Estimated by a model fitted to DFT

With surrogate HSE06, we obtain for a F interstitial beside Mg in place of one Ga atom in β-Ga2O3 (remark: shallow levels aren't counted) a transition level for -1/-2 relative to the VBM of 1.87 eV.

With ML-predicted HSE06, we obtain for Ag on In's site next to F on O's site in bixbyite In2O3 a fixed-charge binding energy for Ag_In(-2) + F_O(+1) → Ag_In–F_O(-1) of 1.23 eV.

Calculations on interstitial N atoms carrying total charge -1 in monoclinic HfO2 with ML-predicted HSE06 yield a hopping barrier for long-range diffusion of 2.1 eV.

With estimated HSE06, we obtain for F on O's site next to interstitial O in α-Al2O3 a binding energy (positive if they attract) (F_O(+1) + O_i(0) → F_O–O_i(+1)) of 0.27 eV.

Calculations on S on the O site next to a Sr_Si substitution in α-quartz SiO2 with surrogate HSE06 yield a binding energy of the neutral pair of 3.63 eV.

With ML-estimated HSE06, we obtain for a complex of lutetium on the tungsten site and zirconium on the tungsten site in 2H-WSe2 a binding energy (Fermi level at the conduction band's bottom) of -1.41 eV.

Calculations on the Mn interstitial carrying total charge 0 in CdTe (zinc-blende) with ML-HSE06 yield a migration energy of 0.47 eV.

Calculations on As on Ge's site next to interstitial C in diamond-cubic Ge [Fd-3m] with surrogate HSE06 yield a binding energy of the complex formed via As_Ge(+1) + C_i(0) → As_Ge–C_i(+1) of 0.34 eV.